* CsLaS2 [R-3m]: ML-r2SCAN+rVV10 vibrational free energy at 600 K -193 meV atom⁻¹
* trigonal BaFe₇P₄Pd [P3̄]: ML-r²SCAN lowest plasma frequency ωp 1.5 eV
* tetragonal Ba₁₀CaGaZn₈ [P4/mmm]: ML-r²SCAN ρ × λ (worst axis) 39 ×10⁻¹⁶ Ω m²
* Al0.125Ga0.875Sb/AlSb on InP(001): ML-HSE06 with spin–orbit coupling predicted band gap of Al₀.₁₂₅Ga₀.₈₇₅Sb 0.8 eV
* monoclinic CdEr₂La₂S₇ [Cm]: ML-r2SCAN+rVV10 (remark: 4f levels left out) predicted lowest direct bandgap including spin-orbit interaction 1.7 eV
* monoclinic CaCuZn₁₁ [C2/m]: ML-r²SCAN cohesive energy including spin-orbit coupling 1.9 eV per atom
* (110)-oriented monoclinic O₆PtRhSr₂ surface [C2/m], from the bulk band edges: ML-HSE electron affinity χ 3.7 eV
* CoGeS [P21/c]: ML-r²SCAN lateral contraction ratio ν 0.20